Within ML-r2SCAN+rVV10, Ga4SnSb2Te (I-42m) is found to have an electron effective mass of 0.054 electron masses.
AlLa3S6 (R-3) was studied in ML-r2SCAN+rVV10, where its electron effective mass equals 1.70 electron masses.
Within ML-r2SCAN+rVV10, Zn2Mg2N2IBr (Pbca) is found to have an electron effective mass of 0.261 electron masses.
KLaCaF6 (P3) was studied in ML-r2SCAN meta-GGA, where its electron effective mass equals 33 electron masses.
Within ML-r2SCAN meta-GGA, Al4Mg2CaSi2C6 (P21) is found to have an electron effective mass of 0.59 electron masses.
Sr2SiS4 (P21/m) was studied in ML-r2SCAN+rVV10, without spin-orbit coupling, over all directions, where its electron effective mass equals 0.80 electron masses.
Zn4PS2Br (Pmn21) was studied in ML-r2SCAN meta-GGA, where its electron effective mass equals 0.214 electron masses.
NiFeMnSb4O14 (Cmmm) was studied in ML-r2SCAN+U, where its electron effective mass equals 1.96 electron masses.
Within ML-r2SCAN+rVV10, C8H21NO4S (P-1) is found to have an electron effective mass of 1.27 electron masses.
Within ML-r2SCAN meta-GGA, Ba3Ga4HgAs4S4 (P1) is found to have an electron effective mass of 0.29 electron masses.
Within ML-r2SCAN+rVV10, C4H11NO3S (P3m1) is found to have an electron effective mass of 1.25 electron masses.
Within ML-HSE06 with spin-orbit coupling where it matters, over all directions, SrSi64H8Ru2 (P63/mmc) is found to have an electron effective mass of 0.43 electron masses.